Machine-learning estimates, not calculations

{"formula": "beta-gallium sesquioxide", "case": "Re-Si pair (Re_Ga–Si_Ga)", "xc": "ML-predicted HSE06 hybrid DFT", "binding energy (> 0 is attractive) for Fermi level in the middle of the gap [eV]": -0.6}
{"formula": "wurtzite aluminium nitride", "sg": "P6_3mc", "case": "Mn-Mn pair (Mn_Al–Mn_Al)", "xc": "ML-estimated HSE06 hybrid DFT", "binding energy (> 0 is attractive) for Mn_Al[-1] + Mn_Al[-1] -> (Mn_Al-Mn_Al)[-2] [eV]": -0.32}
{"formula": "HfZrO4 (hafnium zirconate)", "sg": "Pc", "case": "Ba-In pair (Ba_Zr–In_Zr), alloy with ordered site occupancy", "xc": "surrogate HSE06 hybrid DFT", "binding energy (> 0 is attractive) for neutral defects [eV]": 0.72}
{"formula": "zincblende gallium monophosphide", "case": "Nb interstitial migration, charge state +2", "xc": "ML-estimated HSE06 hybrid DFT", "migration barrier [eV]": 1.83}
{"formula": "zincblende aluminium arsenide", "case": "Al-vacancy-assisted migration of Al-site La, charge state -3", "xc": "ML-predicted r2SCAN meta-GGA", "migration barrier [eV]": 2.3}
{"formula": "sapphire (aluminum(III) oxide)", "case": "Be-Sb pair (Be_Al–Sb_Al)", "xc": "ML-predicted HSE06 hybrid DFT", "binding energy (> 0 is attractive) for Be_Al[-1] + Sb_Al[0] -> (Be_Al-Sb_Al)[-1] [eV]": 0.42}
{"formula": "diamond cubic elemental silicon", "case": "F-Mn pair (F_i–Mn_i)", "xc": "surrogate HSE06 hybrid DFT", "remark": "shallow levels aren't counted", "(+1/+2) defect level above the top of the valence band [eV]": 0.09}
{"formula": "monoclinic hafnium(IV) oxide", "case": "Si interstitial migration, charge state +2", "xc": "ML-estimated r2SCAN meta-GGA", "migration barrier [eV]": 2.69}
{"formula": "hafnon (hafnium(IV) silicate)", "case": "Ga-Na pair (Ga_Hf–Na_Hf)", "xc": "ML-predicted HSE06 hybrid DFT", "remark": "shallow levels aren't counted", "(0/+1) defect level above the top of the valence band [eV]": 0.37}
{"formula": "zircon-type ZrSiO4", "case": "Ge interstitial migration, charge state +4", "xc": "ML-HSE06 hybrid DFT", "migration barrier [eV]": 1.24}
{"formula": "monoclinic zirconium(IV) oxide", "case": "Cu-Zr pair (Cu_i–Zr_i)", "xc": "surrogate HSE06 hybrid DFT", "binding energy (> 0 is attractive) for Cu_i[+1] + Zr_i[+3] -> (Cu_i-Zr_i)[+4] [eV]": -0.1}
{"formula": "2H-moly disulfide", "case": "Ga-Co pair (Ga_Mo–Co_i)", "xc": "estimated HSE06 hybrid DFT", "remark": "shallow levels aren't counted", "(-2/-1) defect level above the top of the valence band [eV]": 0.7}
{"formula": "tetragonal strontium titanium trioxide", "sg": "I4/mcm", "case": "C-Na pair (C_O–Na_Sr)", "xc": "ML-predicted HSE06 hybrid DFT", "remark": "shallow levels aren't counted", "(-3/-2) defect level above the top of the valence band [eV]": 2.86}
{"formula": "hexagonal lanthanum sesquioxide", "case": "Co interstitial migration, charge state +2", "xc": "ML-predicted HSE06 hybrid DFT", "migration barrier [eV]": 0.91}
{"formula": "diamond-cubic Ge", "sg": "Fd-3m", "case": "Zn on Ge's site next to interstitial Ni", "xc": "surrogate HSE06 hybrid DFT", "binding energy (> 0 is attractive) for neutral defects [eV]": 0.74}
{"formula": "quartz (silicon(IV) oxide)", "sg": "P3_221", "case": "K-O pair (K_i–O_i)", "xc": "ML-estimated HSE06 hybrid DFT", "remark": "shallow levels aren't counted", "(0/+1) defect level above the top of the valence band [eV]": 2.78}
{"formula": "beta-trisilicon tetranitride", "case": "C-C pair (C_Si–C_Si)", "xc": "ML-estimated HSE06 hybrid DFT", "binding energy (> 0 is attractive) for C_Si[-1] + C_Si[0] -> (C_Si-C_Si)[-1] [eV]": 1.15}
{"formula": "4H-carborundum", "case": "O-Ru pair (O_Si–Ru_Si)", "xc": "ML-HSE06 hybrid DFT", "remark": "shallow levels aren't counted", "(+1/+2) defect level below the bottom of the conduction band [eV]": 2.15}
{"formula": "bcc molybdenum", "case": "Mo-vacancy-assisted migration of Mo-site P", "xc": "ML-predicted r2SCAN meta-GGA", "migration barrier [eV]": 1.49}
{"formula": "cubic Y2O3", "sg": "Ia-3", "case": "Fe on Y's site next to interstitial K", "xc": "estimated HSE06 hybrid DFT", "remark": "shallow levels aren't counted", "(0/+1) defect level above the top of the valence band [eV]": 2.73}
{"formula": "argutite (germanium(IV) oxide)", "case": "Nb-vacancy pair (Nb_Ge–V_O)", "xc": "ML-estimated HSE06 hybrid DFT", "binding energy (> 0 is attractive) for Nb_Ge[+1] + V_O[0] -> (Nb_Ge-V_O)[+1] [eV]": 0.25}
{"formula": "CuAu-I ordered InGaAs2", "sg": "P-4m2", "case": "W on Ga's site next to a vacancy of In, an ordered alloy", "xc": "ML-estimated HSE06 hybrid DFT", "binding energy (> 0 is attractive) for W_Ga[+2] + V_In[-1] -> (W_Ga-V_In)[+1] [eV]": 0.78}
{"formula": "periclase (magnesium monoxide)", "case": "F-N pair (F_O–N_i)", "xc": "ML-estimated HSE06 hybrid DFT", "binding energy (> 0 is attractive) for F_O[+1] + N_i[+2] -> (F_O-N_i)[+3] [eV]": -0.72}
{"formula": "cubic diindium trioxide", "case": "B-C pair (B_In–C_i)", "xc": "surrogate HSE06 hybrid DFT", "remark": "shallow levels aren't counted", "(+2/+4) defect level below the bottom of the conduction band [eV]": 0.9}
{"formula": "anatase (titanium(IV) oxide)", "case": "P-C pair (P_Ti–C_i)", "xc": "ML-HSE06 hybrid DFT", "remark": "shallow levels aren't counted", "(+1/+3) defect level above the top of the valence band [eV]": 3.23}
{"formula": "zincblende GeSi", "case": "O-Sn pair (O_Ge–Sn_Si), alloy with ordered site occupancy", "xc": "estimated HSE06 hybrid DFT", "remark": "shallow levels aren't counted", "(-1/0) defect level below the bottom of the conduction band [eV]": 0.01}
{"formula": "InGaZnO4 (indium gallium zinc oxide)", "sg": "P2/m", "case": "Be-Sb pair (Be_In–Sb_Ga), alloy with ordered site occupancy", "xc": "surrogate HSE06 hybrid DFT", "binding energy (> 0 is attractive) for Fermi level in the middle of the gap [eV]": 0.82}
{"formula": "cubic diamond (carbon)", "case": "substitutional Sb impurity complexed with vanadium at an interstitial site", "xc": "estimated HSE06 hybrid DFT", "remark": "shallow levels aren't counted", "(0/+1) defect level above the top of the valence band [eV]": 3.25}
{"formula": "zincblende zinc telluride", "case": "Al interstitial migration, charge state +3", "xc": "ML-HSE06 hybrid DFT", "migration barrier [eV]": 1.1}
{"formula": "CdTe", "sg": "F-43m", "case": "Si migration by the interstitial mechanism, zinc-blende, charge 0", "xc": "ML-HSE06 hybrid DFT", "migration barrier [eV]": 0.57}
{"formula": "zincblende gallium monoarsenide", "case": "As-vacancy-assisted migration of As-site O, charge state 0", "xc": "ML-r2SCAN meta-GGA", "migration barrier [eV]": 2.49}
{"formula": "rutile tin(IV) oxide", "case": "N interstitial migration, charge state +5", "xc": "ML-estimated HSE06 hybrid DFT", "migration barrier [eV]": 1.14}